Task: estimate the ML-HSE06 result for K6U3I10Br5 (#62).
Answer: electronic permittivity 3.42

Q: What does ML-r2SCAN give for the crystalline W3Ag/amorphous Al2O3 interface, with 2 O/nm² at the interface (remark: a learned potential made the glass)?
A: The unrelaxed work of separation is 2.13 J/m².